Machine-learning estimates, not calculations

crystal, theory, remark, work of separation W_sep [J/m^2]
Sb (0001) [R-3m]/RuO2 (110) [P42/mnm] junction, ML-r2SCAN+rVV10, -, 1
P6/mmm YCu5(10-10) on Fm-3m Al(111), ML-r2SCAN+rVV10, -, 2.5
YB4 (100) [P4/mbm]/LaSeF (0001) [P63/mmc] junction, ML-r2SCAN+rVV10, this method failed a lab check: work of separation, 2
ZrSi2 (010) [Cmcm]/LaMg (100) [Pm-3m] junction, ML-r2SCAN+rVV10, -, 3